Values estimated by a neural network (not calculations):

[ML-r²SCAN+rVV10] Pm-3m NiAl(110) on P63/mmc BN(0001) (remark: this method failed a lab check): work of separation = 0.35 J/m²
[ML-r²SCAN+rVV10] tungsten (111) [Im-3m]/titanium monosilicide (110) [Pnma] (remark: this method failed a lab check): work of separation = 4.45 J/m²
[ML-r²SCAN+rVV10] VIr3 (100) [Pm-3m]/antimony trisulfide (100) [Pnma] (remark: this method failed a lab check): work of separation = 2.96 J/m²
[ML-r²SCAN+rVV10] chromium tetraboride (101) [Pnnm]/nickel fluoride (100) [P42/mnm] (remark: this method failed a lab check): work of separation = 1.19 J/m²